PbHf₇Zr₈O₃₂ [#121]
functional: ML-hybrid DFT (HSE06)
estimated band gap: 4.40 eV

K₂Li₂ZrS₄ [#12]
functional: ML-hybrid DFT (HSE06)
estimated band gap: 2.15 eV

Hg₂OI [#15]
functional: ML-hybrid DFT (HSE06)
estimated band gap: 1.92 eV

Cd₇SnP₁₆ [#1]
functional: ML-hybrid DFT (HSE06)
estimated band gap: 1.36 eV

C₉H₁₂O₈Ca [#2]
functional: ML-hybrid DFT (HSE06)
estimated band gap: 5.21 eV

Sr₂PoO [#129]
functional: ML-evGW0
estimated band gap: 3.25 eV

Na₂MgSnTe₄ [#121]
functional: ML-hybrid DFT (HSE06)
estimated band gap: 1.29 eV

tetragonal calcium tungsten oxide
functional: ML-GW (G0W0@r2SCAN)
estimated band gap: 6.64 eV

calcium chloride hydroxide [#186]
functional: ML-hybrid DFT (HSE06)
estimated band gap: 6.89 eV

AgMgGaTe₃ [#8]
functional: ML-DD-r2SCANH with spin-orbit coupling
estimated band gap: 1.19 eV

ZnPtPd₄ [#2]
functional: ML-hybrid DFT (HSE06)
estimated band gap: 0.00 eV

strontium astatide [#18]
functional: ML-hybrid DFT (HSE06)
estimated band gap: 3.71 eV

Sr2La2O5 [Cmcm]
functional: ML-hybrid DFT (HSE06)
estimated band gap: 4.54 eV

ordered ZrAs₀.₅P₀.₅ [#160]
functional: ML-hybrid DFT (HSE06)
estimated band gap: 0.00 eV

CaSrZr2O6 [Cmmm]
functional: ML-hybrid DFT (HSE06)
estimated band gap: 4.91 eV

SrErAl₃SiO₃N₄ [#186]
functional: ML-hybrid DFT (HSE06)
remark: 4f levels left out
estimated band gap: 3.99 eV

SrMg₃SnN₄ [#88]
functional: ML-hybrid DFT (HSE06)
estimated band gap: 2.59 eV

BaHg₄Te₅ [#21]
functional: ML-HSE06 with spin-orbit coupling
estimated band gap: 0.29 eV

Ba2CoTe2S2 [I-4]
functional: ML-hybrid DFT (HSE06)
estimated band gap: 0.46 eV

RbK₂SnTe₃ [#8]
functional: ML-hybrid DFT (HSE06)
estimated band gap: 1.80 eV

tribasic magnesium phosphate [#164]
functional: ML-hybrid DFT (HSE06)
estimated band gap: 6.91 eV

Hf3TiSiSn3O16 [P32]
functional: ML-hybrid DFT (HSE06)
estimated band gap: 4.56 eV

CaPb₂O₅ [#63]
functional: ML-hybrid DFT (HSE06)
estimated band gap: 1.58 eV

Ag₃PtAu₂ [#123]
functional: ML-hybrid DFT (HSE06)
estimated band gap: 0.00 eV

SmMoN₃ [#161]
functional: ML-hybrid DFT (HSE06)
remark: 4f levels left out
estimated band gap: 2.06 eV

Gd4Si2O7S3 [I41/amd]
functional: ML-hybrid DFT (HSE06)
estimated band gap: 3.45 eV

Sr₆WO₆F₆ [#148]
functional: ML-hybrid DFT (HSE06)
estimated band gap: 5.12 eV

(H₃O)BeAsO₄ [#33]
functional: ML-hybrid DFT (HSE06)
estimated band gap: 6.35 eV

La₄Sc₄GaCo₇O₂₆ [#2]
functional: ML-hybrid DFT (HSE06)
estimated band gap: 2.12 eV

Rb₂CaZrH₈ [#82]
functional: ML-hybrid DFT (HSE06)
estimated band gap: 3.46 eV

Li2TaNbO6 [R-3]
functional: ML-hybrid DFT (HSE06)
estimated band gap: 4.57 eV

Li3PS4 [I-42m]
functional: ML-GW (G0W0@r2SCAN)
estimated band gap: 4.98 eV